# Output of a DFT surrogate for materials that may not exist (not calculations)

| Formula | Space group | Case | Functional | Remark | Result |
|---|---|---|---|---|---|
| InSe monolayer on a NiTe2 electrode | - | - | ML-r2SCAN+rVV10 with HSE06 band edges | this method failed a lab check | n-type Schottky barrier 0.5 eV |
| ZrNCl monolayer on a Re (0001) electrode | - | - | ML-r2SCAN+rVV10 | - | unrelaxed W_sep 0.5 J/m² |
| Zr3Au/BeTe (110) contact | - | - | ML-r2SCAN | - | specific interface energy γi 0.2 J/m² |
| Y0.52Al0.48Ox glass | - | - | ML-r2SCAN | a learned potential made the glass | DC dielectric constant 14 |
| Nb0.64Ta0.36Ox glass | - | - | ML-r2SCAN+rVV10 | a learned potential made the glass | ΔE_form -2.9 eV atom⁻¹ |
| As3SbTaV3 | P63/mmc | - | ML-r2SCAN | - | ρ(300 K) 80 micro-ohm cm |
| O5SnZn3(0001) | P63/mmc | from the bulk band edges | ML-HSE06 | - | valence band maximum below the vacuum level 7.2 eV |
| In2O6W(21-1) | P2/c | - | ML-r2SCAN | - | surface energy 1.0 J/m² |
| junction between Zn0.8125Mg0.1875O and Ga0.8125Al0.1875N on a (0001) GaN substrate | - | - | ML-HSE06+SOC | this method failed a lab check | VBO (Mg0.1875Zn0.8125O relative to Al0.1875Ga0.8125N) 0.1 eV |
| PtSeSn | Pca21 | substitutional Br on the Se site (Br_Se), defect formation energy minimized over growth conditions | ML-r2SCAN with HSE06 band edges | further charges may be stable | formation energy with the Fermi level at midgap 0.6 eV |
| BiSe3Tl | C2/m | - | ML-r2SCAN and r2SCAN+rVV10 | - | ion-clamped dielectric constant 14 |
| AsC4Cr6Nb2 | P2/m | - | ML-r2SCAN, quasi-harmonic to first order | - | mean linear thermal expansion coefficient at room temperature from r2SCAN 8 ×10⁻⁶ K⁻¹ |
| Sn0.44Si0.37Hf0.16In0.03O1.98 glass | - | - | ML-r2SCAN+rVV10 | a learned potential made the glass | modulus of elasticity 96 GPa |
| S6SbU2 | P21/c | - | ML-HSE06 | - | estimated E_gap 1.4 eV |
| Mg3Y6O11 | P-3m1 | (10-10) surface, from the bulk band edges | ML-HSE06 | - | valence band maximum below the vacuum level 3.3 eV |
| Al0.85P0.15Ox glass | - | - | ML-r2SCAN+rVV10 | a learned potential made the glass | ΔE_form -3.1 eV atom⁻¹ |
| CrGd2N(010) | Immm | - | ML-r2SCAN | - | vacuum work function 3.0 eV |
| BeCd3Se4 | P-43m | H interstitial (H_i), defect formation energy minimized over growth conditions | ML-r2SCAN+rVV10 with HSE06 band edges | further charges may be stable | formation energy with the Fermi level at midgap 1.6 eV |
| Br5Dy3S2(011) | Pnma | - | ML-r2SCAN+rVV10 | 4f levels left out | valence band maximum below the vacuum level 7.0 eV |
| Si0.03125Ge0.96875/Ge on Si0.25Ge0.75(001) | - | - | ML-HSE06+SOC | this method failed a lab check | VBO (Si0.03125Ge0.96875 relative to Ge) 0.0 eV |
| ordered Cs0.75K0.25Cl | Cmmm | - | ML-r2SCAN+rVV10 | - | estimated E_gap 5.4 eV |
| NTc2 | P-31m | - | ML-r2SCAN | - | estimated E_gap 0.0 eV |
| N18Ta35W(10-1) | Cm | - | ML-r2SCAN | - | surface energy 3.1 J/m² |
| YGa2 on GaN(10-10) | - | - | ML-r2SCAN with HSE06 band edges | this method failed a lab check | n-type Schottky barrier 0.9 eV |